Machine-learning estimates, not calculations

- α-quartz GeO2, C_i diffusion, q=+4: ML-r2SCAN meta-GGA migration barrier 1.34 eV
- 3C-SiC, diffusion of the Hf_Si-V_Si complex, q=-1: surrogate r2SCAN meta-GGA migration barrier 4.11 eV
- fluorite-type CaF2, Sn_i diffusion, q=+2: estimated r2SCAN meta-GGA migration barrier 1.85 eV